formula  method  remark  formation energy [eV/atom]
hafnium-silicon-tellurium glass (3 at.% Hf, 3 at.% Si and 94 at.% Te)  ML-r2SCAN+rVV10  a learned potential made the glass  0.1
niobium-silicon-carbon glass (32 at.% Nb, 6 at.% Si and 62 at.% C, 2.945 g/cm3)  ML-r2SCAN+rVV10  a learned potential made the glass  0.2
silicon-arsenic-tellurium-sulfur glass (7 at.% Si, 16 at.% As, 55 at.% Te and 22 at.% S)  ML-r2SCAN+rVV10  a learned potential made the glass  0.0
amorphous Fe70B12Hf18  ML-DFT (r2SCAN)  a learned potential made the glass  0.0
amorphous B39Co39In22 oxynitride with 50% N  ML-r2SCAN+rVV10  a learned potential made the glass  -1.2
germanium-antimony-tellurium-selenium glass (30 at.% Ge, 18 at.% Sb, 27 at.% Te and 25 at.% Se)  ML-r2SCAN+rVV10  a learned potential made the glass  0.0
amorphous Bi59Cu41 oxide  ML-r2SCAN+rVV10  a learned potential made the glass  -1.2
Si-Zr-Al-Na-O glass (cation ratio Si:Zr:Al:Na = 49:20:18:13)  ML-r2SCAN+rVV10  a learned potential made the glass  -3.1
Si-Sn-Ga-Te-O glass (cation ratio Si:Sn:Ga:Te = 36:28:21:15)  ML-r2SCAN+rVV10  a learned potential made the glass  -2.1
SiN0.429 glass (2.289 g/cm3)  ML-r2SCAN+rVV10  a learned potential made the glass  -0.3
Si26.4Ca5.2Hf5.2Zr3.2O30N30 glass  ML-r2SCAN+rVV10  a learned potential made the glass  -2.2
Ti2SbTe2 glass  ML-r2SCAN+rVV10  a learned potential made the glass  -0.3
Sn-Ga-Al-O glass (cation ratio Sn:Ga:Al = 61:21:18)  ML-r2SCAN+rVV10  a learned potential made the glass  -2.0
amorphous Si78Ni15Sr7 oxynitride with 17% N  ML-r2SCAN+rVV10  a learned potential made the glass  -2.5
glassy iron-scandium-zirconium (68 at.% Fe, 21 at.% Sc and 11 at.% Zr)  ML-DFT (r2SCAN)  a learned potential made the glass  0.0
(Al0.52Lu0.48)2O3 glass  ML-r2SCAN+rVV10  a learned potential made the glass  -3.5